## wurtzite-kesterite copper zinc silicon selenide, H interstitial
an ML model of the study of a defect (r²SCAN, against HSE06's band edges) results
remark: further charges may be stable
defect's formation energy in mid-gap, under the growth that favours it: 1.8 eV

## Li11VTe7S in P2/m, Li vacancy, in the growth that favours it most
ML-r²SCAN+rVV10 with HSE06 band edges results
remark: further charges may be stable
formation energy with Fermi level in mid gap: 0.6 eV

## KBe2AlTe4 in Pc, Co on Be's site
an ML model of the study of a defect (r²SCAN, against HSE06's band edges, with one trapped carrier's self-interaction removed) results
remark: further charges may be stable
defect's formation energy in mid-gap, under the growth that favours it: 0.5 eV

## SnBe₂GeP₄ in I4̄2m, substitutional Au impurity at the Be site
an ML model of the study of a defect (r²SCAN, against HSE06's band edges) results
remark: further charges may be stable
defect's formation energy in mid-gap, under the growth that favours it: 1.5 eV

## strontium titanate in Pm3̄m, substitutional Ir impurity at the O site
an ML model of the study of a defect (r²SCAN, against HSE06's band edges) results
remark: further charges may be stable
defect's formation energy in mid-gap, under the growth that favours it: 2.5 eV

## LaSF in R-3m, S on F's site, in the growth that favours it most
ML-r²SCAN with HSE06 band edges results
remark: further charges may be stable
formation energy with Fermi level in mid gap: 1.5 eV

## Ba5SnTe6 in C2/m, Sb on Sn's site, in the growth that favours it most
ML-r²SCAN+rVV10 with HSE06 band edges results
remark: further charges may be stable
formation energy with Fermi level in mid gap: 0.5 eV

## In(SeO3)(OH) in P-1, Sn on In's site, in the growth that favours it most
ML-r²SCAN with HSE06 band edges results
remark: further charges may be stable
formation energy with Fermi level in mid gap: 0.5 eV